Estimated by a model fitted to DFT

formula  functional  remark  work of separation [J/m²]
cubic dititanium carbide (111)/cubic Co2FeAl(111) junction  ML-estimated r2SCAN+rVV10  -  4.7
tetragonal barium molybdate (001)/tetragonal silver zinc tin sulfide (001) junction  ML-estimated r2SCAN+rVV10  -  0.5
cubic lithium(111)/cubic cesium auride (110) junction  ML-estimated r2SCAN+rVV10  this method failed a lab check: work of separation  0.8
cubic Co2MnAl(100)/cubic HoTl(100) junction  ML-estimated r2SCAN+rVV10  -  3.5
Fm-3m ScSb(100) on Fm-3m RbCl(100)  ML-estimated r2SCAN+rVV10  this method failed a lab check: work of separation  0.2
tetragonal barium tritelluride (100)/rhombohedral RbLaSe2(0001) junction  ML-estimated r2SCAN+rVV10  -  0.3
tantalum carbide (001) (rock salt type)–silver(001) interface  ML-estimated r2SCAN+rVV10  this method has passed no lab check, and failed one on pairs that react  1.7
cubic HfIr3(111)/cubic lanthanum tristannide (100) junction  ML-estimated r2SCAN+rVV10  -  3.3
Pnma NiSi(111) on P63/mmc Zr(10-10)  ML-estimated r2SCAN+rVV10  -  4.2
cubic trimolybdenum silicide (111)/tetragonal Sr4As2O(001) junction  ML-estimated r2SCAN+rVV10  this method failed a lab check: work of separation  1.6
orthorhombic zirconium monogermanide (001)/cubic rhodium(111) junction  ML-estimated r2SCAN+rVV10  -  3.9
hexagonal titanium silicon carbide (0001)/cubic HoHg(100) junction  ML-estimated r2SCAN+rVV10  -  3.6
cubic magnesium sulfide (100)/orthorhombic Sr3GeO(010) junction  ML-estimated r2SCAN+rVV10  -  0.9
orthorhombic magnesium tetraboride (101)/cubic Na3OCl(100) junction  ML-estimated r2SCAN+rVV10  -  2
cubic holmium monotelluride (100)/cubic TmAu(100) junction  ML-estimated r2SCAN+rVV10  -  1.7
rhombohedral nickel(II) sulfide (10-11)/orthorhombic LaRh(010) junction  ML-estimated r2SCAN+rVV10  -  2.7